README: all listed values are machine-learned estimates of what the stated method would give and should not be cited as calculations or measurements. Some random noise has been added.

The surrogate r²SCAN best-site segregation energy for the Lu (hcp)/Si(110) heterointerface hosting an extra Cr atom between lattice sites (remark: an idealized interface) is -1.4 eV.
Q: What is the surrogate r²SCAN solute segregation energy (energy with the dopant at its preferred interface site less that with it in the semiconductor) for a substitutional Sn atom at the junction of ZrN and Ge(001) (remark: an idealized interface)? A: -0.6 eV.
The surrogate r²SCAN interfacial segregation energy for Ga substituting for Si at the buried interface of a-HfTiO4-covered Si(001) (remark: an idealized interface; a learned potential made the glass) is -0.1 eV.
For an extra Na atom between lattice sites at the interface between Ti2AlN and Si(001) (remark: an idealized interface), we find the surrogate r²SCAN segregation energy per atom (most stable interface position minus a position inside the semiconductor) to be about -1.1 eV.
